According to ML-r2SCAN with HSE06 band edges, Cr3Ga on GaN(10-10) (remark: this method failed a lab check) has a barrier height ΦBn of 1.0 eV.
According to ML-r2SCAN with HSE06 band edges, V2C on ZnO(000-1) (remark: this method failed a lab check) has a barrier height ΦBn of 0.1 eV.
At the ML-r2SCAN with HSE06 band edges level, the YGe–diamond(001) interface (remark: this method failed a lab check) shows a barrier height ΦBn of 4.4 eV.
According to ML-r2SCAN with HSE06 band edges, the rhodium dioxide–aluminum nitride (0001̄) interface (remark: this method failed a lab check) has a barrier height ΦBn of 4.1 eV.
At the ML-r2SCAN with HSE06 band edges level, Fe on F-terminated diamond(110) (remark: this method failed a lab check) shows a barrier height ΦBn of 1.1 eV.
At the ML-r2SCAN with HSE06 band edges level, Ni3Al on CdZnTe2(001) (remark: this method failed a lab check) shows a barrier height ΦBn of 0.8 eV.
According to ML-r2SCAN with HSE06 band edges, the LaCu₂–AlGaN₂(101̄0) interface (remark: this method failed a lab check) has a barrier height ΦBn of 2.0 eV.
According to ML-r2SCAN with HSE06 band edges, the nitinol–cadmium sulfide (0001) interface (remark: this method failed a lab check) has a barrier height ΦBn of -0.2 eV.